Rough figures, taken from calculations and perturbed at random.

For a system consisting of an aluminum substitutional on germanium complexed with the oxygen vacancy (Al_{Ge}–V_{O}) in alpha-quartz GeO2 (#152), the approximate HSE06 hybrid DFT binding energy of the complex (neutral defects, isolated defects minus complex) is 1.8 eV.
The lowest energy found at a separation of 4.54 Å relative to the nearest-neighbor pair (charge state 0) that approximate r2SCAN meta-GGA assigns to a carbon substitutional on nitrogen complexed with a germanium substitutional on gallium (C_{N}–Ge_{Ga}) in wurtzite GaN (#186) is about 0.85 eV.
With the approximate r²SCAN+rVV10 functional, the rigid work of separation for a Pt(111) contact to single-layer α-In2Se3 (tetrahedral In down) works out to 0.7 J m⁻².
The value we adopt for the approximate r2SCAN meta-GGA single-vacancy formation energy of migration of the Si_{Ag}–V_{Ag} pair in fcc Ag is 0.91 eV.
